ML estimates for materials that may not exist:

With ML-r2SCAN+rVV10 with HSE06 band edges, we obtain for KCl(110) (rock salt structure) with a Pd(001) overlayer an electron barrier of 2.8 eV.
With ML-PBE0, we obtain for ordered Ba0.25Sr0.75F2 (space group Pm-3m) an estimated band gap of 9.4 eV.
Calculations on HfRu on InAlP2(001) with ML-r2SCAN with HSE06 band edges (remark: this method failed a lab check) yield an electron barrier of 1.0 eV.
Calculations on HfO2(101) (tetragonal zirconia structure) with a Tl(0001) overlayer with ML-r2SCAN+rVV10 (remark: this method failed a lab check) yield a work of separation of 0.5 J/m².
Calculations on amorphous Al83P17 oxynitride with 58% N with ML-DFT-r2SCAN (remark: a learned potential made the glass) yield a static dielectric constant of 9.
Calculations on Hf4CuSi4 on ZnO(0001) with ML-r2SCAN with HSE06 band edges (remark: this method failed a lab check) yield an electron barrier of -0.9 eV.
Calculations on GaTi5S8 (space group P4/mmm) with ML-DFT-r2SCAN yield a bulk modulus of 76 GPa.
With ML-r2SCAN+rVV10 with HSE06 band edges, we obtain for C2/m Ni3Sn4(001) on Ia-3 Lu2O3(110) (remark: this method failed a lab check) an electron barrier of 2.1 eV.
With ML-DFT-r2SCAN, we obtain for an isolated Ag impurity in Cu a heat of solution from its element of 0.6 eV.
Calculations on a-Hf29S71 with ML-r2SCAN+rVV10 (remark: a learned potential made the glass) yield a Young's modulus of 48 GPa.
With an ML model of a learned potential, we obtain for a-Si0.96Y0.04O1.98 a density of 2.3 g/cm³.
Calculations on a-Ge39S17Se28Si16 with an ML model of a learned potential yield a density of 3.7 g/cm³.
Calculations on an In0.5625Ga0.4375As0.875P0.125/AlGaAs (Al fraction 0.8125) heterostructure, (001) orientation, at the in-plane lattice constant of GaAs with ML-HSE06 + spin-orbit coupling (remark: this method failed a lab check) yield an electron barrier from the first layer into the second of 0.6 eV.
Calculations on a (103)-oriented surface of LaNi2Al5 (space group Immm) with ML-RPBE yield an adsorption energy of H by RPBE of -0.3 eV.
Calculations on Mn on Li's site in Li3SbO4 (space group P2/c) (in the growth that favours it most) with ML-r2SCAN with HSE06 band edges (remark: further charges may be stable) yield a formation energy with Fermi level in mid gap of -0.2 eV.
With ML-DFT-r2SCAN, we obtain for AuMg3 (space group P2/c) a plasma frequency of 5.7 eV.